Values estimated by a neural network for known or invented materials (not calculations).

Q: What does ML-HSE give for Cs2Rb2GdBi2Cl13 (Pmmn)?
A: The predicted bandgap is 4.63 eV.

Q: What does ML-r²SCAN give for Ca9ZnAg2Sn7SeS24 (Cm)?
A: The predicted bandgap is 1.14 eV.

Task: estimate the ML-r²SCAN result for AlTaTe4 (P622).
Answer: bulk modulus B0 19.1 GPa

Task: estimate the ML-HSE result for Na2S2 (P63/mmc).
Answer: predicted bandgap 2.35 eV

Task: estimate the ML-r²SCAN result for Nb15FeRu2Pt12 (P63/m).
Answer: bulk modulus B0 239 GPa

Task: estimate the ML-r2SCAN+D4 result for Na2In2Sb7As (Cmm2).
Answer: bulk modulus B0 25.4 GPa

Task: estimate the ML-HSE06 + spin-orbit coupling result for the GaAs1−xPx (x = 0.0625)–GaAs1−xPx (x = 0.1875) heterointerface, coherently strained to (001)-oriented GaP (remark: this method failed a lab check).
Answer: conduction band offset ΔEc (positive if lower in GaAs0.9375P0.0625) 0.03 eV

Task: estimate the ML-HSE result for (H3O)2H2P2O6 (Pccn).
Answer: predicted bandgap 7.50 eV

Task: estimate the ML model of a dielectric-dependent hybrid + spin-orbit coupling result for the KTaO3–NaTaxSb1−xO3 (x = 0.5) heterointerface, coherently strained to (001)-oriented K0.5Na0.5NbO3 (remark: this method failed a lab check).
Answer: valence band offset ΔEv (positive if lower in NaTa0.5Sb0.5O3) 0.33 eV

Task: estimate the ML-r2SCAN+rVV10 result for KLa3TeSe2 (P4/nmm).
Answer: formation enthalpy -1.79 eV atom⁻¹

Task: estimate the ML-GGA-PBEsol result for the (101) surface of La3Sn (P42/n).
Answer: vacuum work function 2.98 eV

Q: What does ML-HSE give for a (01-1)-oriented In2SiS3 surface (P-1) (from the bulk band edges)?
A: The ionisation energy is 4.98 eV.